However they are worded, all statements below give machine-learned estimates of the named method's results, not calculations or measurements. Some random noise has been added.

Method: ML-estimated HSE06; property: pair binding strength (energy by which the neutral pair lies below its separate neutral constituents); structure: an extra Fe atom between lattice sites as a nearest neighbour of Cl at a site normally held by N in BN (P63/mmc); value: 2.8 eV.
ML-estimated r2SCAN | an extra Li atom between lattice sites at the interface of TaC on Ge(110) (remark: an idealized interface) | energy of segregation (dopant at the optimal interface site minus dopant in the semiconductor) | -0.8 eV
The ML-estimated HSE06 functional places the binding energy (cost of moving the two defects far apart, all species neutral) for the Ni-on-Si substitution and a single N interstitial in adjacent positions in the Si lattice at 1.4 eV.
The ML-estimated HSE06 interstitial trapping energy for a single Fe interstitial added to a vacancy decorated with two Zn on adjacent substitutional sites in germanium (remark: all defects neutral) is about 2.22 eV.
For the O_Se substitutional defect paired with an added O atom on top of the layer at nearest-neighbour distance in monolayer MoSe2, the association energy (energy released on pairing, with all species neutral) at the ML-estimated HSE06 level of theory is 0.1 eV.
The table lists the ML-estimated r2SCAN relaxed work of separation (cost per unit area of detaching the film, with the impurity on the more favourable face) for W-ended W2B(001) (CuAl2 structure) coated with Mg(0001), with 0.50 ML of H at the boundary (remark: not checked against measurements) as 2.35 J/m².
System: the Cr(110)/baddeleyite-type ZrO2(111) stack with 12.1 atoms/nm² of O between the layers (remark: this method failed a lab check: a work of adhesion's change between two substrates); functional: ML-estimated r2SCAN+rVV10; relaxed interfacial work of separation: about 0.8 J/m².
In ML-estimated HSE06, the neutral-state binding energy associated with the nearest-neighbour configuration of substitutional Cu on the Zn site and the O_i defect in wurtzite ZnO is about 0.6 eV.
With exchange and correlation described by ML-estimated HSE06, the pair binding strength (energy by which the neutral pair lies below its separate neutral constituents) for a defect pair in SiGe, ordered as zinc blende (the real alloy is random) with H at an interstitial site next to one Fe atom in place of a host Si atom is about 2.3 eV.
Our ML-estimated r2SCAN estimate of the segregation energy (negative when the best interface site is more stable than a site inside the semiconductor) for the N interstitial at the buried interface of ScAs-covered Si(001) (remark: an idealized interface) is -2.34 eV.
ML-estimated r2SCAN+rVV10 relaxed work of separation (cost per unit area of detaching the film, with the impurity on the more favourable face) for an overlayer of W(110) on Pd2Si(10-11) (Fe2P structure) with O at an areal density of 8.2 nm^-2 at the buried interface (remark: this method has passed no lab check, and failed one on pairs that react): about 1.5 J/m2.
Question: For the nearest-neighbour pair of the N-on-O substitution and the Cr interstitial in bixbyite In2O3, what is the neutral-pair binding energy in ML-estimated HSE06? Answer: 3.5 eV.
